{"compound": "Ca₂PdZrO₆", "space_group": "P2₁/c, #14", "method": "ML-r2SCAN", "electronic permittivity": 6.0}
{"compound": "Mg₂ZnSi₂₀C₂₂", "space_group": "R3m, #160", "method": "ML-r2SCAN", "electronic permittivity": 6.9}
{"compound": "KBaHfTaO6", "space_group": "F-43m", "method": "ML-r2SCAN", "electronic permittivity by r2SCAN": 4.5}
{"compound": "Hg₃S₂F₂", "space_group": "I2₁3, #199", "method": "ML-r2SCAN", "electronic permittivity by r2SCAN": 5.1}
{"compound": "cesium magnesium chloride", "space_group": "R3̄m, #166", "method": "ML-r2SCAN", "electronic permittivity": 2.7}
{"compound": "KZrVF₇", "space_group": "Pnna, #52", "method": "ML-r2SCAN+U and HSE06", "electronic permittivity": 2.2}
{"compound": "Cs₂K₃ZrSc₂BSe₉", "space_group": "C2/m, #12", "method": "ML-HSE06", "electronic permittivity": 5.2}
{"compound": "Sc9Tl4In2N15", "space_group": "P-1", "method": "ML-HSE06", "electronic permittivity": 8}
{"compound": "Li₃Ti₃Ni₄W₂O₁₈", "space_group": "P1̄, #2", "method": "ML-HSE06", "electronic permittivity": 5.2}
{"compound": "AlIn₂Ni₄BO₁₀", "space_group": "I4̄m2, #119", "method": "ML-r2SCAN+U and HSE06", "electronic permittivity": 4.0}
{"compound": "AgGeSbS₃", "space_group": "P2₁/c, #14", "method": "ML-HSE06, on the structure from r2SCAN+rVV10", "electronic permittivity in HSE06": 8}
{"compound": "Al₂Te₅", "space_group": "I4/m, #87", "method": "ML-HSE06", "electronic permittivity": 11}
{"compound": "NaMgScTeSe2", "space_group": "R3m", "method": "ML-r2SCAN", "electronic permittivity": 6.4}
{"compound": "ZrNi₂Sn₂PtO₁₂", "space_group": "P321, #150", "method": "ML-HSE06", "electronic permittivity": 7.3}
{"compound": "K₃NaV₂O₇", "space_group": "C2/m, #12", "method": "ML-PBEsol+U", "electronic permittivity": 3.0}
{"compound": "K₂Ga₂Se₃", "space_group": "C2, #5", "method": "ML-r2SCAN+rVV10 and HSE06", "electronic permittivity": 5.0}